Estimated by a model fitted to DFT

At the ML-predicted r2SCAN+rVV10 level, Fm-3m Co<sub>2</sub>MnSi(110)/Fm-3m CdF<sub>2</sub>(110) (remark: this method failed a lab check: work of separation) shows a work of separation of 1.34 J/m^2. According to ML-predicted r2SCAN+rVV10, the MgO(001) (rock salt type)–Pt<sub>3</sub>Sn(111) interface (remark: this method failed a lab check: a work of adhesion's change between two substrates) has a work of separation of 0.83 J/m^2. At the ML-predicted r2SCAN+rVV10 level, I4/mmm TiH2(101) on Fm-3m NbC(100) shows a work of separation of 2.04 J/m^2. According to ML-predicted r2SCAN+rVV10, the IrO<sub>2</sub>(110) (rutile type)–Fe(110) interface (remark: this method has passed no lab check, and failed one on pairs that react) has a work of separation of 3.66 J/m^2.